Approximate values from a learned model for materials that may not exist

Si3Ti electrode on hafnium oxide by ML-r2SCAN meta-GGA (remark: a learned potential made the glass; this method failed a lab check) => effective work function 3.80 eV
Ta3Bi electrode on zirconia by ML-r2SCAN meta-GGA (remark: a learned potential made the glass; this method failed a lab check) => effective work function 4.11 eV